Machine-learning estimates, not calculations

hexagonal Co (10-10)/orthorhombic Cu2SnTe3 (010) stack
functional: surrogate r2SCAN+rVV10
work of separation: 1.64 J/m²